According to ML-r2SCAN meta-GGA, O3SiY (R-3) has a shear modulus of 61 GPa. According to ML-DD-RSH-CAM, an As vacancy defect in As4SiSnZn2 (I-4) (remark: further charges may be stable) has a trap level Et − Ev (1-/0) of 0.9 eV. According to an ML model of the study of a defect (r2SCAN+rVV10, against HSE06's band edges), interstitial H in As6Be3Ge2Si (Fdd2) (remark: further charges may be stable) has a mid-gap defect formation energy in the most favourable chemical-potential limit of 2.0 eV. At the ML model of the study of adsorption in HSE06+D4 (starting from r2SCAN+rVV10's structures) level, the K2Lu2SSe3 (11-1) surface (Pc) shows a ΔE_ads of O (HSE06-D4) of 1.2 eV. According to ML-r2SCAN+rVV10, As2Ba4Se (Cc) has a hole mass of 1.1 m0. According to ML-r2SCAN+rVV10, the (110) surface of Ba2Ce3S8 (C2/m) (from the bulk band edges) has a VBM depth below vacuum of 5.5 eV. At the ML-r2SCAN+rVV10 with HSE06 band edges level, interstitial Cu in BaMgTe2 (I-42d) (in the growth that favours it most) (remark: further charges may be stable) shows a defect formation energy at mid-gap of 1.0 eV. According to ML-r2SCAN+rVV10, CaCd7Te8 (F-43m) (remark: without LO-TO splitting) has a highest optical phonon frequency at Γ of 196 cm^-1.